formula & symmetry & case & functional & remark & transition level ε(0/-) measured from the VBM [eV] \\
\hline
ZnInPTe & R3m & Li on Zn's site & ML-HSE & further charges may be stable & 0.0 \\
K3NbSe4 & Pnma & interstitial H & ML-DD-RSH-CAM & further charges may be stable & 2.4 \\